Crystal & Space group & System & Theory & Remark & Result \\
\hline
monoclinic (H$_3$S)$_2$HfF$_6$ & C2/c, No. 15 & - & ML-r2SCAN+rVV10 & - & m$_e$* 6.9 mₑ \\
MgTi5O11 & Cmc21 & (310) surface & an ML model of the study of adsorption in HSE06 (starting from r2SCAN's structures) & - & HSE06-calculated hydrogen adsorption energy ΔE_H 0.04 eV \\
glassy 55.2SiO$_2$-40.6CaO-4.2In$_2$O$_3$ (mol%) & - & - & ML-r2SCAN+rVV10 & a learned potential made the glass & density 3.06 g/cm3 \\
amorphous Si59Y30Al11 oxynitride with 19% N & - & - & ML-r2SCAN & a learned potential made the glass & static k value 9.6 \\
Hf$_3$Zn–amorphous SiO$_2$ interface & - & - & ML-r2SCAN & a learned potential made the glass & ideal work of separation with unrelaxed surfaces 2.38 J/m2 \\
amorphous In40Zn35Sn25 oxide & - & - & ML-r2SCAN+rVV10 & a learned potential made the glass & Young's modulus of elasticity 109 GPa \\
triclinic LaS$_2$O$_7$ & P$\bar{1}$, No. 2 & - & ML-HSE06 & - & optical dielectric constant 2.44 \\
orthorhombic perovskite-type NaTaO$_3$ (010)–Ru (0001) interface & - & - & ML-r2SCAN+rVV10 with HSE06 band edges & - & Schottky barrier to the conduction band 0.47 eV \\
HfNb–amorphous HfSiO$_4$ interface & - & - & ML-r2SCAN & a learned potential made the glass; this method failed a lab check & eWF 3.97 eV \\
tetragonal ordered Mg$_{0.2}$Hg$_{0.8}$Te & I$\bar{4}$, No. 82 & - & ML-r2SCAN+rVV10 & - & formation energy -0.32 eV per atom \\
tetragonal Mg$_2$MoRu$_5$B$_2$ & P4/mbm, No. 127 & (311) face & ML-r2SCAN & - & work function Φ 4.34 eV \\
Li2SiH6 & P-3m1 & - & ML-HSE06 & - & predicted band gap E$_g$ 3.05 eV \\